# Predictions of a model fitted to DFT for materials that may not exist (not calculations)

| Formula | Symmetry | Case | Method | Remark | Result |
|---|---|---|---|---|---|
| PtOs2Sc4Mg2Ra3 | P4/nmm | - | ML-PBEsol | - | shear modulus G 16.3 GPa |
| Zn4Te3S | P-43m | Zn vacancy, in the growth that favours it most | ML-r2SCAN+rVV10 with HSE06 band edges | further charges may be stable | formation energy (E_F = E_g/2) 0.56 eV |
| SnOs2Ti3O | Fd-3m | - | ML-HSE06 | - | predicted band gap E_g 0.00 eV |
| W | Im-3m | dilute Sb impurity | ML-r2SCAN | - | ΔH_sol (elemental solute reference) 2.21 eV |
| Cu5Re6B3Mo3Pt4 | Cmcm | - | ML-r2SCAN | - | ω_p 2.64 eV |
| amorphous La47Hf39Zr14 oxide | - | - | ML-r2SCAN with HSE06's shift | a learned potential made the glass; this method failed a lab check | predicted Tauc gap 5.33 eV |
| Ta4C3N | Pm-3m | - | ML-r2SCAN | - | bulk modulus K 345 GPa |
| a-GeSiAsSe (atomic ratio Ge:Si:As:Se = 50:6:10:34) | - | - | an ML model of a learned potential | - | ρ_mass 4.58 g/cm^3 |